ML estimates for materials that may not exist (not calculations):

[ML-DFT-r2SCAN] Mn3Sb4Se (space group P-4m2): magnetic moment per atom = 0.001 μ_B/atom